Machine-learning estimates, not calculations

- K(110) deposited on Si-terminated W5Si3(110): estimated r2SCAN+rVV10 (remark: this method has passed no lab check, and failed one on pairs that react) work of interfacial separation per unit area 1.04 J/m²
- P-4m2 AlInAs2(001) [zincblende (100)] on P4/n SrBr2(001): estimated r2SCAN+rVV10 interface separation energy 0.34 J/m²
- R-3c LaAlO3(10-14) on F-43m CuCl(110): estimated r2SCAN+rVV10 interface separation energy 0.79 J/m²
- hexagonal Zr(10-11) deposited on tetragonal SnO2(101): estimated r2SCAN+rVV10 (remark: this method failed a lab check: work of separation) interface separation energy 6.61 J/m²
- Pnma PdGe(101) on Pm-3m TmAu(100): estimated r2SCAN+rVV10 interface separation energy 3.18 J/m²
- rhombohedral Pt3Te4(0001) deposited on antifluorite Na2O(111): estimated r2SCAN+rVV10 (remark: this method failed a lab check: work of separation) interface separation energy 0.49 J/m²
- cubic MgPd(111) deposited on monoclinic In2Ge2O7(010): estimated r2SCAN+rVV10 (remark: this method failed a lab check: work of separation) interface separation energy 2.58 J/m²
- Pm-3m LaPd3(111) on Fm-3m Al(100): estimated r2SCAN+rVV10 interface separation energy 2.63 J/m²
- tetragonal TiSb2(101) deposited on hexagonal InN(10-10): estimated r2SCAN+rVV10 (remark: this method failed a lab check: work of separation) interface separation energy 1.79 J/m²
- tetragonal FePt(101) deposited on orthorhombic AlInN2(110) [wurtzite (10-10)]: estimated r2SCAN+rVV10 (remark: this method failed a lab check: work of separation) interface separation energy 1.7 J/m²
- orthorhombic Au2O3(010) deposited on rhombohedral KErS2(0001): estimated r2SCAN+rVV10 interface separation energy 0.81 J/m²
- fcc Ag(100) deposited on cubic ScAuSn(100): estimated r2SCAN+rVV10 (remark: this method failed a lab check: work of separation) interface separation energy 1.92 J/m²
- tetragonal TiGa3(101) deposited on tetragonal RuIn3(101): estimated r2SCAN+rVV10 (remark: this method failed a lab check: work of separation) interface separation energy 2.37 J/m²
- β-Mo2N(001) deposited on cubic RbBr(100): estimated r2SCAN+rVV10 (remark: this method failed a lab check: work of separation) interface separation energy 0.47 J/m²
- hexagonal WB2(0001) deposited on C40 NbGe2(0001): estimated r2SCAN+rVV10 interface separation energy 5.27 J/m²
- cubic C(110) deposited on tetragonal TlAlF4(001): estimated r2SCAN+rVV10 interface separation energy 0.36 J/m²
- P63/mmc InGaO3(11-20) on Fm-3m CsF(100): estimated r2SCAN+rVV10 interface separation energy 0.92 J/m²
- Sr(001) deposited on RhSi(001): estimated r2SCAN+rVV10 (remark: this method has passed no lab check, and failed one on pairs that react) work of interfacial separation per unit area 2.06 J/m²
- β-Ta2N(0001) deposited on hcp Os(0001): estimated r2SCAN+rVV10 interface separation energy 6.47 J/m²
- monoclinic Ni3Sn4(001) deposited on orthorhombic AuSn4(010): estimated r2SCAN+rVV10 interface separation energy 1.21 J/m²
- P63/mmc Er(10-10) on Fd-3m YPt2(111): estimated r2SCAN+rVV10 interface separation energy 3.83 J/m²
- trigonal CaSb2O6(10-11) deposited on tetragonal KAgO(110): estimated r2SCAN+rVV10 interface separation energy 1.2 J/m²
- Pmc21 ScAlN2(010) [wurtzite (10-10)] on Pnma SrHfO3(001): estimated r2SCAN+rVV10 interface separation energy 2.15 J/m²
- hexagonal Sr(10-11) deposited on rhombohedral RbTmO2(10-11): estimated r2SCAN+rVV10 (remark: this method failed a lab check: work of separation) interface separation energy 0.89 J/m²